Surrogate-model predictions

estimated r²SCAN+rVV10 predicts that ZrH2(101) on top of TaRu(101) has a work of separation W_sep of 3.29 J m⁻².

estimated r²SCAN+rVV10 predicts that La(001)/MoO2(100) (tugarinovite type) (remark: this method has passed no lab check, and failed one on pairs that react) has a work of separation W_sep of 2.86 J m⁻².

estimated r²SCAN+rVV10 predicts that YPt2(111) on top of MgI2(0001) (remark: this method failed a lab check: work of separation) has a work of separation W_sep of 0.55 J m⁻².

estimated r²SCAN+rVV10 gives TiSe(10-10) on top of Pt2Ge(10-11) a work of separation W_sep of 2.08 J m⁻².

estimated r²SCAN+rVV10 gives CaHCl(001) on top of Ta2O5(110) a work of separation W_sep of 0.38 J m⁻².

estimated r²SCAN+rVV10 predicts that W(110)/In2O3(11−20) (corundum structure) (remark: this method failed a lab check: a work of adhesion's change between two substrates) has a work of separation W_sep of 3.2 J m⁻².

estimated r²SCAN+rVV10 predicts that La(111)/BaWO4(001) (scheelite type) (remark: this method failed a lab check: a work of adhesion's change between two substrates) has a work of separation W_sep of 0.93 J m⁻².

estimated r²SCAN+rVV10 predicts that TaSi2(10-10) on top of Mo3Al2C(110) has a work of separation W_sep of 4.42 J m⁻².

estimated r²SCAN+rVV10 predicts that Pt(001)/Ti2N(111) (anti-rutile type) (remark: this method has passed no lab check, and failed one on pairs that react) has a work of separation W_sep of 4.55 J m⁻².

estimated r²SCAN+rVV10 predicts that ThP(100) on top of Mo(110) has a work of separation W_sep of 2.92 J m⁻².

estimated r²SCAN+rVV10 predicts that Pm-3m TiRu(110) on Fm-3m HfO2(110) (remark: this method failed a lab check: work of separation) has a work of separation W_sep of 2.39 J m⁻².

estimated r²SCAN+rVV10 predicts that InGaO3(10-10) on top of HgCdO2(010) has a work of separation W_sep of 0.97 J m⁻².

estimated r²SCAN+rVV10 predicts that TaS2(0001) on top of PrMg2(110) has a work of separation W_sep of 2.46 J m⁻².

estimated r²SCAN+rVV10 gives LaRhO3(001) on top of Cu3NbS4(110) a work of separation W_sep of 1.63 J m⁻².

estimated r²SCAN+rVV10 gives I4/mcm Pt3Ge(112) on R-3m Sr2NBr(10-14) (remark: this method failed a lab check: work of separation) a work of separation W_sep of 1.45 J m⁻².

estimated r²SCAN+rVV10 gives YNi2(110) on top of Ba3MgNb2O9(11-20) (remark: this method failed a lab check: work of separation) a work of separation W_sep of 1.88 J m⁻².

estimated r²SCAN+rVV10 gives TiPtSn(110) on top of LaCrO3(100) a work of separation W_sep of 2.34 J m⁻².

estimated r²SCAN+rVV10 gives Ta2C(01-11) on top of cubic Pr2O3(110) (remark: this method failed a lab check: work of separation) a work of separation W_sep of 1.87 J m⁻².

estimated r²SCAN+rVV10 gives Sb2Se3(100) on top of TaON(100) a work of separation W_sep of 0.34 J m⁻².

estimated r²SCAN+rVV10 gives R-3c Ni3C(10-14) on P42/m PdS(101) (remark: this method failed a lab check: work of separation) a work of separation W_sep of 2.89 J m⁻².

estimated r²SCAN+rVV10 gives hexagonal BN(0001) on top of ZnGeP2(110) a work of separation W_sep of 0.3 J m⁻².

estimated r²SCAN+rVV10 predicts that Fm-3m Co2MnSn(110) on Cmcm NaAlF4(010) (remark: this method failed a lab check: work of separation) has a work of separation W_sep of 0.31 J m⁻².

estimated r²SCAN+rVV10 gives Sb(0001)/ZrSi2(001) (C49 type) (remark: this method has passed no lab check, and failed one on pairs that react) a work of separation W_sep of 0.82 J m⁻².

estimated r²SCAN+rVV10 predicts that Mo(100) on top of Pd3Sn(100) has a work of separation W_sep of 4.28 J m⁻².